Estimated by a model fitted to DFT

Within ML-r²SCAN+rVV10, WC(101̄0) [P6̄m2] grown on Ti₅Te₄(110) [I4/m] is found to have an ideal work of separation (W_sep) of 1.78 J/m². Within ML-r²SCAN+rVV10, CuMnAs(100) [P4/nmm] grown on Mo₃B₂(110) [P4/mbm] is found to have an ideal work of separation (W_sep) of 3.66 J/m². Within ML-r²SCAN+rVV10, Fd-3m TiW(110) [bcc (110)] on Fm-3m PrH2(110) is found to have an ideal work of separation (W_sep) of 2.21 J/m². Within ML-r²SCAN+rVV10, Er(0001) [P6₃/mmc] grown on Al(111) [Fm3̄m] is found to have an ideal work of separation (W_sep) of 2.61 J/m².